Machine-learning estimates, not calculations

{"compound": "cubic BeSe (110)/orthorhombic CaH2 (100)", "method": "ML-predicted r2SCAN+rVV10", "work of separation W_sep [J m-2]": 1}
{"compound": "cubic Nb3Al2C (100)/cubic Al (110)", "method": "ML-predicted r2SCAN+rVV10", "work of separation W_sep [J m-2]": 3.2}
{"compound": "cubic K2PtCl6 (110)/cubic SiC2N4 (110)", "method": "ML-predicted r2SCAN+rVV10", "work of separation W_sep [J m-2]": 0.7}
{"compound": "I41/amd YSi2(101) on Fm-3m Cu(111)", "method": "ML-predicted r2SCAN+rVV10", "work of separation W_sep [J m-2]": 2.4}
{"compound": "hexagonal ZrB2 (11-20)/monoclinic TaS3 (10-1)", "method": "ML-predicted r2SCAN+rVV10", "work of separation W_sep [J m-2]": 1.3}
{"compound": "hexagonal Ru (0001)/tetragonal PtS (110)", "method": "ML-predicted r2SCAN+rVV10", "remark": "this method failed a lab check: work of separation", "work of separation W_sep [J m-2]": 2.4}
{"compound": "I4/mcm Pt3Ge(211) on Imm2 Cu2GeTe3(121)", "method": "ML-predicted r2SCAN+rVV10", "work of separation W_sep [J m-2]": 1.7}
{"compound": "hexagonal Hf5Ge3 (10-10)/orthorhombic Bi2Al4O9 (010)", "method": "ML-predicted r2SCAN+rVV10", "remark": "this method failed a lab check: work of separation", "work of separation W_sep [J m-2]": 2.9}
{"compound": "Cmcm YGe(010) on C2/m Ni3Sn4(100)", "method": "ML-predicted r2SCAN+rVV10", "work of separation W_sep [J m-2]": 2.6}
{"compound": "cubic PrPt2 (110)/orthorhombic LaGaO3 (001)", "method": "ML-predicted r2SCAN+rVV10", "remark": "this method failed a lab check: work of separation", "work of separation W_sep [J m-2]": 2.1}
{"compound": "Pa-3 PdSb2(110) on Fm-3m Cu(111)", "method": "ML-predicted r2SCAN+rVV10", "work of separation W_sep [J m-2]": 2.2}
{"compound": "hexagonal ZrTe (10-10)/orthorhombic Hf3AlN (001)", "method": "ML-predicted r2SCAN+rVV10", "work of separation W_sep [J m-2]": 1.5}
{"compound": "Fm-3m TbTe(100) on Pm-3m TbHg(111)", "method": "ML-predicted r2SCAN+rVV10", "work of separation W_sep [J m-2]": 1.3}
{"compound": "Pm-3m BaNbO3(100) on R32 Ni3Se2(10-11)", "method": "ML-predicted r2SCAN+rVV10", "work of separation W_sep [J m-2]": 1.6}
{"compound": "hexagonal CoSn (10-10)/cubic MgTe2 (100)", "method": "ML-predicted r2SCAN+rVV10", "remark": "this method failed a lab check: work of separation", "work of separation W_sep [J m-2]": 1.2}
{"compound": "cubic YbIn (111)/orthorhombic CaSc2O4 (001)", "method": "ML-predicted r2SCAN+rVV10", "remark": "this method failed a lab check: work of separation", "work of separation W_sep [J m-2]": 1.3}
{"compound": "Fd-3m ZrMo2(100) on P4/mmm FePt(101)", "method": "ML-predicted r2SCAN+rVV10", "work of separation W_sep [J m-2]": 3.8}
{"compound": "Pbcn FeAl3Si2(100) on I4/mmm TaNi2(001)", "method": "ML-predicted r2SCAN+rVV10", "work of separation W_sep [J m-2]": 3.9}
{"compound": "RuAl(110) on MoC(10−11) (tungsten carbide structure)", "method": "ML-predicted r2SCAN+rVV10", "remark": "this method has passed no lab check, and failed one on pairs that react", "work of separation W_sep [J m-2]": 4}
{"compound": "trigonal TiSe2 (0001)/hexagonal NiAs (10-11)", "method": "ML-predicted r2SCAN+rVV10", "work of separation W_sep [J m-2]": 1}
{"compound": "tetragonal Mo2N (101)/cubic ThGe (100)", "method": "ML-predicted r2SCAN+rVV10", "work of separation W_sep [J m-2]": 3.7}
{"compound": "cubic PtIn2 (111)/hexagonal TaSi2 (10-10)", "method": "ML-predicted r2SCAN+rVV10", "work of separation W_sep [J m-2]": 2.2}
{"compound": "monoclinic ZrTe3 (001)/TiSi2 (111) (Fddd)", "method": "ML-predicted r2SCAN+rVV10", "work of separation W_sep [J m-2]": 0.6}
{"compound": "tetragonal MoO2 (101)/monoclinic SnNb2O6 (100)", "method": "ML-predicted r2SCAN+rVV10", "remark": "this method failed a lab check: work of separation", "work of separation W_sep [J m-2]": 1}
{"compound": "orthorhombic Ca2Sn (100)/tetragonal Sr4As2O (001)", "method": "ML-predicted r2SCAN+rVV10", "work of separation W_sep [J m-2]": 1.3}
{"compound": "W (110) deposited on TiAl-terminated Ti3AlC (111) (antiperovskite type)", "method": "ML-predicted r2SCAN+rVV10", "remark": "this method has passed no lab check, and failed one on pairs that react", "work of separation W_sep [J m-2]": 5.6}
{"compound": "monoclinic Hf2Te (100)/orthorhombic YAlO3 (100)", "method": "ML-predicted r2SCAN+rVV10", "remark": "this method failed a lab check: work of separation", "work of separation W_sep [J m-2]": 1.5}
{"compound": "orthorhombic CuTe (001)/tetragonal Ca4As2O (001)", "method": "ML-predicted r2SCAN+rVV10", "remark": "this method failed a lab check: work of separation", "work of separation W_sep [J m-2]": 0.5}
{"compound": "Y (0001) deposited on WB (112) (α-MoB type)", "method": "ML-predicted r2SCAN+rVV10", "remark": "this method has passed no lab check, and failed one on pairs that react", "work of separation W_sep [J m-2]": 3.7}
{"compound": "Pnnm PtO2(100) on F-43m ScPdSb(110)", "method": "ML-predicted r2SCAN+rVV10", "work of separation W_sep [J m-2]": 3.7}
{"compound": "Fm-3m VN(100) on P63/mmc MgMoN2(0001)", "method": "ML-predicted r2SCAN+rVV10", "remark": "this method failed a lab check: work of separation", "work of separation W_sep [J m-2]": 1.9}
{"compound": "Fd-3m YIr2(110) on R-3m NaHF2(11-20)", "method": "ML-predicted r2SCAN+rVV10", "remark": "this method failed a lab check: work of separation", "work of separation W_sep [J m-2]": 1.1}